Learned estimates of DFT results for known or invented materials (not simulated directly).

K$_{3}$Ga$_{2}$As$_{3}$ [P2$_{1}$/c, monoclinic] was studied in ML-DFT (r2SCAN), where its effective hole mass equals 1.2 m0.
Ni$_{4}$Zn$_{4}$GaAl$_{7}$ [P4/mmm, tetragonal] was studied in ML-DFT (r2SCAN), where its bulk elastic modulus equals 124 GPa.
Within ML-r²SCAN+rVV10, Se/U site exchange in CoUSe$_{3}$ [Pnma, orthorhombic] (charge: 0) is found to have an energy required to interchange two atoms on nearby lattice sites of 4.4 eV.
amorphous Zr66Zn20B14 oxide was studied in ML-DFT (r2SCAN) (remark: a learned potential made the glass), where its DC dielectric constant equals 20.
Within ML-DFT (PBEsol), MnPdCu$_{14}$(001) [Amm2, orthorhombic] is found to have a surface energy γ of 1.7 J m⁻².
S$_{6}$H$_{12}$ZnO$_{14}$P$_{2}$ [P$\bar{1}$, triclinic] was studied in ML-r²SCAN+rVV10, where its modulus of rigidity (G) equals 11 GPa.
Within ML-r²SCAN+rVV10 with HSE06 band edges, the ML Sb$_{2}$Te$_{3}$/CuZn(110) interface (remark: this method failed a lab check) is found to have an electron injection barrier of -0.3 eV.
Within ML-DFT (r2SCAN), AgIn$_{2}$ [I4/mcm, tetragonal] is found to have a Drude plasma energy ħΩ_p of 8.0 eV.
BaMo$_{2}$S$_{3}$ [P$\bar{1}$, triclinic] was studied in ML-DFT (r2SCAN), where its modulus of rigidity (G) equals 31 GPa.
Diffusion of interstitial Ca in Ca$_{3}$ZnO$_{4}$ [Cm, monoclinic] (ion charge: 2, path: the easiest) was studied in ML-HSE06 on a learned potential's paths, where its activation energy for migration equals 0.5 eV.
AlIn$_{8}$Ga$_{7}$N$_{16}$ [I$\bar{4}$2d, tetragonal] was studied in ML-DFT (r2SCAN), where its static dielectric constant ε$_{0}$ equals 12.
Within ML-DFT (r2SCAN), the (100) surface of Cs3MnO4 [Imm2] is found to have an ionisation energy of 2.6 eV.